According to ML-r2SCAN, Y3Mg3CuAuZn (P-6, hexagonal) has a C11 of 95 GPa.